Surrogate-model predictions for possibly hypothetical materials.

| compound | symmetry | method | conduction-band effective mass [m₀] |
|---|---|---|---|
| C3H5F6FeN4O3P | P-1 | ML-r2SCAN+rVV10 | 18.8 |
| LiIn2SbO6 | R3 | ML-r2SCAN | 0.29 |
| La3PaP2N8 | P-3m1 | ML-r2SCAN | 7.1 |
| AgCs4I3 | Cmmm | ML-r2SCAN+rVV10 | 0.79 |
| C22H28N4O6 | Imm2 | ML-r2SCAN+rVV10 | 5.9 |
| Al2CuNaTe4 | I-4 | ML-r2SCAN+rVV10 | 0.231 |
| In2Cs5AtCl6 | R3 | ML-r2SCAN+rVV10 | 1.11 |
| Rb3Bi3SnS8 | R-3m | ML-r2SCAN+rVV10 | 0.41 |